Learned estimates of DFT results for materials that may not exist (not simulated directly):

With ML-RPBE, we obtain for the (001) NiGeSi surface (space group Pnma, No. 62) an adsorption energy of atomic sulfur at the GGA-RPBE level of -0.40 eV.
Calculations on the (130) CaCo surface (space group Cmcm, No. 63) with ML-r2SCAN yield an adsorption energy E_ads of H at the r2SCAN level of -0.71 eV.
Calculations on the (110) Sm2Sc2C3 surface (space group I-43m, No. 217) with an ML model of the study of adsorption in HSE06 (starting from r2SCAN's structures) yield a HSE06-calculated hydrogen adsorption energy ΔE_H of -1.27 eV.
With ML-RPBE, we obtain for the (211) FeCo3Si8 surface (space group Pm-3m, No. 221) an adsorption energy of atomic oxygen at the GGA-RPBE level of -0.34 eV.
Calculations on the (0001) MoO2 surface (space group P6_3/mmc, No. 194) with ML-RPBE yield an adsorption energy of atomic hydrogen at the GGA-RPBE level of 1.35 eV.
With an ML model of the study of adsorption in HSE06+D4 (starting from r2SCAN's structures), we obtain for the (001) surface of MgGaTe3 (space group P21/m) an E_ads(N) from HSE06+D4 of 1.86 eV.
Calculations on the (0001) PtSe surface (space group R-3m, No. 166) with an ML model of the study of adsorption in HSE06 (starting from r2SCAN's structures) yield a HSE06-calculated oxygen adsorption energy ΔE_O of 2.30 eV.
Calculations on the (100) Ti6CoGe surface (space group Pm-3, No. 200) with ML-RPBE yield an adsorption energy of atomic oxygen at the GGA-RPBE level of -3.08 eV.
With an ML model of the study of adsorption in HSE06 (starting from r2SCAN's structures), we obtain for the (012) Y2ZrZn5CoNi surface (space group Pmm2, No. 25) a HSE06 adsorption energy of H2O of -0.90 eV.
With ML-RPBE, we obtain for the (100) surface of ThHf4N (space group C2/c) an adsorption energy of atomic hydrogen at the GGA-RPBE level of -0.96 eV.
Calculations on the (010) Zr7Si7AgGe7Te5 surface (space group Cm, No. 8) with an ML model of the study of adsorption in HSE06 (starting from r2SCAN's structures) yield a HSE06-calculated hydrogen adsorption energy ΔE_H of -0.25 eV.
With ML-RPBE, we obtain for the (20-21) surface of HoCr6Co6 (space group P6/mmm) an adsorption energy of atomic carbon at the GGA-RPBE level of 0.85 eV.